AgTlMn2S2O11 (space group Cc) by ML-r2SCAN+U => universal anisotropy index A^U 0.88
In2Pd8Sb (space group P4/mmm) by ML-DFT-r2SCAN => universal anisotropy index A^U 0.74
Pb8Pt2Pd7AgIn14Ba8 (space group P63mc) by ML-DFT-r2SCAN => universal anisotropy index A^U 0.121
Ho5Pt2Al (space group I4/mcm) by ML-DFT-r2SCAN => universal anisotropy index A^U 0.72
Sc7Sr6Si14Ge (space group Fddd) by ML-DFT-r2SCAN => universal anisotropy index A^U 0.143
AlZnIr2Fe2V2 (space group P-4m2) by ML-DFT-r2SCAN => universal anisotropy index A^U 1.41
HgK6S4 (space group P63mc) by ML-r2SCAN+rVV10 => universal anisotropy index A^U 0.170
Sn2SrRa3O6 (space group P-3m1) by ML-DFT-r2SCAN => universal anisotropy index A^U 0.52
InOsY2N (space group P4/mmm) by ML-DFT-r2SCAN => universal anisotropy index A^U 1.71
NiCa (space group Cmcm) by ML-DFT-r2SCAN => universal anisotropy index A^U 0.61
NiLi2Te4 (space group I-42m) by ML-r2SCAN+rVV10 => universal anisotropy index A^U 1.46
Pd15La (space group P-6m2) by ML-DFT-r2SCAN => universal anisotropy index A^U 0.74
Y5Si2 (space group P-31m) by ML-DFT-r2SCAN => universal anisotropy index A^U 0.50
Hf3Nd2O8Cl2 (space group Pbcn) by ML-DFT-r2SCAN => universal anisotropy index A^U 1.00
PdNiY (space group P63/mmc) by ML-DFT-r2SCAN => universal anisotropy index A^U 0.86
Al7Rh2Sr3 (space group R-3m) by ML-DFT-r2SCAN => universal anisotropy index A^U 0.081
InY8C12N23 (space group Imm2) by ML-r2SCAN+rVV10 => universal anisotropy index A^U 1.77
W4Zn3MgO16 (space group P2) by ML-DFT-r2SCAN => universal anisotropy index A^U 0.83
Nb4SnO6 (space group P4/mmm) by ML-DFT-r2SCAN => universal anisotropy index A^U 0.80
ZrPSb (space group P4/nmm) by ML-DFT-r2SCAN => universal anisotropy index A^U 0.52
In2CuHf6 (space group P-62m) by ML-DFT-r2SCAN => universal anisotropy index A^U 0.252
Sn4Cu4Nd3 (space group R3m) by ML-DFT-r2SCAN => universal anisotropy index A^U 0.176
MnHfSe4 (space group C2/m) by ML-DFT-r2SCAN => universal anisotropy index A^U 3.1
Ti2Mo(NO4)3 (space group R-3c) by ML-r2SCAN+U => universal anisotropy index A^U 1.43